# Learned estimates of DFT results for known or invented materials

[ML-DFT (r2SCAN)] ScY2S (No. 63): shear modulus = 41.0 GPa
[ML-DFT (r2SCAN)] AlHgSbTe (No. 1): electronic permittivity by r2SCAN = 11.5
[ML-DFT (r2SCAN)] Rh2Ga3FeY3(10-10) surface (No. 189): work function = 3.16 eV
[ML-r2SCAN+rVV10 and HSE06] Mg2SrSb2 (No. 164): electronic permittivity = 8.5
[ML-r2SCAN+rVV10 with HSE06 band edges] P63/mmc Pt2Si3(0001) on P63mc AlN(0001)B, fit 4 (remark: this method failed a lab check): electron barrier = 2.17 eV
[ML-r2SCAN+rVV10] SnCu2Te3 (No. 9): formation energy = -0.15 eV per atom
[ML-DFT (r2SCAN)] W2CdCaO8(001) surface (No. 82), from the bulk band edges: ionization potential = 8.03 eV
[ML-r2SCAN with hybrid band edges] amorphous Zn1O0.73N0.18 on monolayer WSe2 (remark: a learned potential made the glass; this method failed a lab check): electron barrier = -0.17 eV
[ML-DFT (r2SCAN)] Zn2Cs (No. 74): formation energy = 0.02 eV per atom
[ML-DFT (r2SCAN)] LiBiO6As (No. 2): hole mass = 7.9 m_e
[ML-r2SCAN+rVV10 with HSE06 band edges] InTaO4 (010)–Fe (110) interface: electron barrier = 1.44 eV
[an ML model of the study of adsorption in HSE06 (starting from r2SCAN's structures)] Zn3V4Nb2C3(111) surface (No. 15): adsorption energy of S by HSE06 = -3.15 eV
[ML-DFT (r2SCAN)] Eu/GaN (0001) Schottky contact: interface energy = 0.13 J/m²
[ML-HSE06 with spin–orbit coupling] Cd0.25Mg0.75S/Al0.6875Ga0.3125As0.9375P0.0625 on GaAs(001) (remark: this method failed a lab check): electron barrier from the first layer into the second = 0.25 eV
[ML-hybrid DFT (HSE06)] Zn2Au6AgAs (No. 4): estimated band gap = 0.00 eV
[ML-r2SCAN with HSE06's shift] amorphous Fe66B30La4 oxide (remark: a learned potential made the glass; this method failed a lab check): estimated Tauc gap = 4.06 eV